InGaCo2F12 (space group P-3) | ML-r2SCAN shifted to the HSE06 gap | real refractive index (589 nm): 1.59
monoclinic AgBaF5 (space group C2/c) | ML-r2SCAN | F_vib(50 K): 38.8 meV/atom
orthorhombic Fe21MnGe3B (space group Pmmm) | ML-r2SCAN | interband imaginary permittivity ε″ at 2 eV: 22.0
tetragonal Al2MgS4 (space group I-42m) | ML-r2SCAN+rVV10 | F_vib(200 K): 38.9 meV/atom
monoclinic CrFe8Ba7As16O44 (space group Pm) | ML-r2SCAN+U | crystal density: 4.83 g/cm3
orthorhombic SnMgAsP (space group I212121), substitutional Sb on the Sn site (Sb_Sn), growth conditions giving the lowest defect formation energy | ML-r2SCAN+rVV10 with HSE06 band edges (remark: further charges may be stable) | energy of formation for net charge +1 with the electron chemical potential at the VBM: 0.13 eV
triclinic C7I3Br2ClO (space group P-1) | ML-r2SCAN | r²SCAN energy gap without spin-orbit interaction: 2.80 eV
a-ZrTaTiSi (atomic ratio Zr:Ta:Ti:Si = 61:19:12:8) | ML-r2SCAN (remark: a learned potential made the glass) | average bond length: 3.101 Å
orthorhombic ScSnSe (space group Pbca) | ML-optB86b-vdW | mean atomic volume: 23.2 Å³ per atom
SrBi2O4 (space group C2/m), at 300 K | ML-r2SCAN+rVV10 | median group velocity of heat-carrying phonons: 1.85 km/s
monoclinic CuGaY (space group Cm) | ML-r2SCAN | E(lowest non-FM order) − E(FM): 4 meV per magnetic atom
NaScO2 (space group I41/amd), (001) surface, from the bulk band edges | ML-HSE06 | EA: -0.15 eV